Fm-3m PaN(100) on Fm-3m Cs2PbCl6(111)
functional: ML-r2SCAN+rVV10 with HSE06 band edges
remark: this method failed a lab check
electron barrier: -0.2 eV

CoSr/amorphous ZrO$_{2}$, interfacial oxygen 4.5 nm⁻²
functional: ML-r2SCAN
remark: a learned potential made the glass
unrelaxed work of separation: 2.9 J/m²

LiGdOSe (P4/nmm)
functional: ML-r2SCAN
remark: without LO-TO splitting
highest zone-center phonon: 544 cm⁻¹

Na$_{2}$HgCd$_{2}$Te$_{4}$ (C2/c, #15)
functional: ML-r2SCAN
electron effective mass: 0.19 electron masses

LiGaO$_{2}$(010)/Au(001) interface
functional: ML-r2SCAN+rVV10 with HSE06 band edges
electron barrier: 2.2 eV

junction between GeSn (Sn content 12.5%) and Al$_{0.75}$Ga$_{0.25}$As$_{0.5625}$Sb$_{0.4375}$ on GaSb(001)
functional: ML-HSE06+SOC
remark: this method failed a lab check
electron barrier from the first layer into the second: 0.9 eV

Fm-3m Cu(100) on P-1 Ca2V2O7(001)
functional: ML-r2SCAN+rVV10 with HSE06 band edges
remark: this method failed a lab check
electron barrier: 0.6 eV

ThO$_{2}$(110)/Cu$_{2}$O(110) interface
functional: ML-r2SCAN+rVV10
remark: this method failed a lab check
work of separation: 1.8 J/m²